{"formula": "Hf7W9C16", "sg": "R-3m", "xc": "ML-r2SCAN meta-GGA", "shear modulus [GPa]": 225}
{"formula": "K2NiH4", "sg": "I4/mmm", "xc": "ML-r2SCAN meta-GGA", "hole mass [m_e]": 17}
{"formula": "Fm-3m YP(100) on Fd-3m Ag2MoO4(111), fit 2", "xc": "ML-r2SCAN+rVV10", "remark": "this method failed a lab check", "work of separation [J/m²]": 1.5}
{"formula": "(112) orthorhombic Hf2TiN surface", "sg": "Immm, no. 71", "xc": "an ML model of the study of adsorption in HSE06+D4 (starting from r2SCAN's structures)", "adsorption energy of H by HSE06+D4 [eV]": -1.3}
{"formula": "(211) orthorhombic (NH4)2TiF5 surface", "sg": "Pnma, no. 62", "xc": "ML-r2SCAN+U", "ionization energy [eV]": 4.4}
{"formula": "(110) orthorhombic La3S2P surface", "sg": "Immm, no. 71", "xc": "ML-r2SCAN meta-GGA", "work function [eV]": 2.2}
{"formula": "tetragonal Tl3PBr6", "sg": "P42/m, no. 84", "xc": "ML-r2SCAN+rVV10", "mean electron effective mass [m_e]": 0.6}
{"formula": "Ge/In0.5625Ga0.4375P on GaAs(110)", "xc": "ML-HSE06 + SOC", "remark": "this method failed a lab check", "hole barrier from the first layer into the second [eV]": 1.0}
{"formula": "rhombohedral Sm2MgSnO6", "sg": "R3, no. 146", "xc": "ML-r2SCAN+rVV10", "bulk modulus [GPa]": 152}
{"formula": "orthorhombic Ti3VO8", "sg": "C222, no. 21", "xc": "ML-r2SCAN, with HSE06's ε∞", "static dielectric constant": 35}
{"formula": "monoclinic AgZnPO4", "sg": "P21/c, no. 14", "case": "F_O", "xc": "ML-r2SCAN with HSE06 band edges", "remark": "further charges may be stable", "transition level above valence band (0/-1) [eV]": 2.8}
{"formula": "In0.75Al0.25As0.375P0.625/MgS0.5Se0.5 interface (substrate: GaAs(110))", "xc": "ML-HSE06 + SOC", "remark": "this method failed a lab check", "electron barrier from the first layer into the second [eV]": 0.4}
{"formula": "TbAl3(BO3)4", "sg": "R32", "xc": "ML-r2SCAN meta-GGA", "static dielectric constant": 10}
{"formula": "In0.1875Ga0.8125As0.625Sb0.375/Zn0.875Mg0.125S0.3125Te0.6875 interface (substrate: Si0.75Ge0.25(001))", "xc": "ML-HSE06 + SOC", "remark": "this method failed a lab check", "electron barrier from the first layer into the second [eV]": 0.3}
{"formula": "(01-12) rhombohedral Ba6Pt2S surface", "sg": "R-3, no. 148", "xc": "ML-GGA-PBEsol", "work function [eV]": 2.3}
{"formula": "cubic Sr2NiWO6", "sg": "Fm-3m, no. 225", "case": "Ni–W antisite pair, charge: 0", "xc": "ML-r2SCAN+U", "energy to exchange two nearby atoms [eV]": 3.6}
{"formula": "InGa3N4(010) [wurtzite (11-20)]/AlInAs2(112) [zincblende (110)] heterojunction, lattice match 4", "xc": "ML-r2SCAN+rVV10 with HSE06 band edges", "valence offset (film less substrate) [eV]": -1.1}
{"formula": "orthorhombic ScRh3Si2", "sg": "Imma, no. 74", "xc": "ML-r2SCAN meta-GGA", "predicted band gap [eV]": 0.0}
{"formula": "rhombohedral SmCuNi2P5", "sg": "R3m, no. 160", "xc": "ML-r2SCAN meta-GGA", "bulk modulus [GPa]": 127}
{"formula": "tetragonal Th4CuAl", "sg": "P4/mmm, no. 123", "xc": "ML-r2SCAN meta-GGA", "bulk modulus [GPa]": 69}
{"formula": "TiC in contact with Ge(110)", "xc": "ML-r2SCAN meta-GGA", "interface energy [J/m²]": 0.7}
{"formula": "(112) tetragonal La5Zn2Sb surface", "sg": "I4/mcm, no. 140", "xc": "ML-r2SCAN meta-GGA", "work function [eV]": 2.7}
{"formula": "(311) cubic ThCu4Ag surface", "sg": "F-43m, no. 216", "xc": "ML-r2SCAN meta-GGA", "work function [eV]": 3.9}
{"formula": "tetragonal Al4Si3O12", "sg": "I-42d, no. 122", "xc": "ML-r2SCAN meta-GGA", "shear modulus [GPa]": 115}